formula & space group & case & method & WF [eV] \\
\hline
thorium digermanide(100) surface & #141 & - & ML-r2SCAN & 3.81 \\
N₃Pb₃Bi₄(114) surface & #87 & - & ML-r2SCAN+rVV10 & 3.81 \\
Ta5Ti6Zn2Tc4Rh & C2/c & (21-1) surface & ML-r2SCAN+rVV10 & 4.24 \\
Nb6RhCa & Pm-3 & (312) surface & ML-r2SCAN & 3.36 \\
Fe₂Ge(001) surface & #62 & - & ML-r2SCAN & 4.50 \\
BaTaIn₆(111) surface & #123 & - & ML-PBEsol & 3.69 \\
Ba4HO & Imma & (001) surface & ML-PBEsol & 2.55 \\
Pu₅Te₆(01-15) surface & #166 & - & ML-r2SCAN+rVV10 & 3.54 \\